According to ML-r²SCAN, amorphous Cr52Al48 oxynitride with 35% N (remark: a learned potential made the glass) has a static dielectric constant of 13.8.

According to ML-r²SCAN, 56ZnO–44SiO2 glass (mol%) (remark: a learned potential made the glass) has a static dielectric constant of 8.0.

According to ML-r²SCAN, 78La2O3–22Sc2O3 glass (mol%) (remark: a learned potential made the glass) has a static dielectric constant of 25.6.

At the ML-r²SCAN level, 57.5Lu2O3–42.5PbO glass (mol%) (remark: a learned potential made the glass) shows a static dielectric constant of 17.6.

According to ML-r²SCAN, 38.2CaO–15.6B2O3–24.3SiO2–22BaO glass (mol%) (remark: a learned potential made the glass) has a static dielectric constant of 9.8.

At the ML-r²SCAN level, amorphous Sc60Nb40 oxide (remark: a learned potential made the glass) shows a static dielectric constant of 23.0.

According to ML-r²SCAN, Si40S35Te25 glass (remark: a learned potential made the glass) has a static dielectric constant of 7.01.

According to ML-r²SCAN, Ge11Se78Te11 glass (remark: a learned potential made the glass) has a static dielectric constant of 10.6.

At the ML-r²SCAN level, 67SiO2–11.7La2O3–21.2SrO glass (mol%) (remark: a learned potential made the glass) shows a static dielectric constant of 9.9.

According to ML-r²SCAN, amorphous Ag44Si53Ta3 (remark: a learned potential made the glass) has a static dielectric constant of 18.6.

According to ML-r²SCAN, amorphous Zr60Ta29Si11 oxide (remark: a learned potential made the glass) has a static dielectric constant of 19.2.

At the ML-r²SCAN level, 60GeO2–40SiO2 glass (mol%) (remark: a learned potential made the glass) shows a static dielectric constant of 4.79.

At the ML-r²SCAN level, amorphous Ti48Al46Ta6 oxide (remark: a learned potential made the glass) shows a static dielectric constant of 17.7.

According to ML-r²SCAN, 22.2In2O3–35.3SnO2–34ZnO–8.5Al2O3 glass (mol%) (remark: a learned potential made the glass) has a static dielectric constant of 14.4.

At the ML-r²SCAN level, Ga0.7La0.3O1.265N0.156 glass (remark: a learned potential made the glass) shows a static dielectric constant of 16.1.

At the ML-r²SCAN level, 91.3ZnO–6Ta2O5–2.7In2O3 glass (mol%) (remark: a learned potential made the glass) shows a static dielectric constant of 14.6.

According to ML-r²SCAN, 59SiO2–41GeO2 glass (mol%) (remark: a learned potential made the glass) has a static dielectric constant of 4.44.

According to ML-r²SCAN, Si0.78Te0.22O0.478N1.015 glass (remark: a learned potential made the glass) has a static dielectric constant of 9.5.

According to ML-r²SCAN, 61MgO–39TeO2 glass (mol%) (remark: a learned potential made the glass) has a static dielectric constant of 13.2.

According to ML-r²SCAN, amorphous P61Al21Zr18 oxide (remark: a learned potential made the glass) has a static dielectric constant of 6.31.

At the ML-r²SCAN level, Y0.64Si0.36O0.788N0.595 glass (remark: a learned potential made the glass) shows a static dielectric constant of 16.5.

According to ML-r²SCAN, 58.4HfO2–29.2ZrO2–12.4Al2O3 glass (mol%) (remark: a learned potential made the glass) has a static dielectric constant of 18.3.

According to ML-r²SCAN, 83.1SiO2–9.3Ta2O5–7.7MgO glass (mol%) (remark: a learned potential made the glass) has a static dielectric constant of 5.55.

At the ML-r²SCAN level, Mg80H20 glass (density 2.391 g/cm³) (remark: a learned potential made the glass) shows a static dielectric constant of 14.5.

At the ML-r²SCAN level, 83GeO2–17Sc2O3 glass (mol%) (remark: a learned potential made the glass) shows a static dielectric constant of 9.8.

At the ML-r²SCAN level, amorphous Zr93Ti7 oxide (remark: a learned potential made the glass) shows a static dielectric constant of 24.4.

According to ML-r²SCAN, 74SrO–18CaO–8GeO2 glass (mol%) (remark: a learned potential made the glass) has a static dielectric constant of 13.6.

At the ML-r²SCAN level, 73Nb2O5–27Bi2O3 glass (mol%) (remark: a learned potential made the glass) shows a static dielectric constant of 26.7.

According to ML-r²SCAN, Hf0.94Y0.06O1.222N0.499 glass (remark: a learned potential made the glass) has a static dielectric constant of 22.7.

At the ML-r²SCAN level, 46Y2O3–54ZrO2 glass (mol%) (remark: a learned potential made the glass) shows a static dielectric constant of 20.5.

At the ML-r²SCAN level, amorphous Pb51Ge35W14 oxide (remark: a learned potential made the glass) shows a static dielectric constant of 16.1.

According to ML-r²SCAN, 67.4SiO2–10.5B2O3–16.3TiO2–5.8Nb2O5 glass (mol%) (remark: a learned potential made the glass) has a static dielectric constant of 5.49.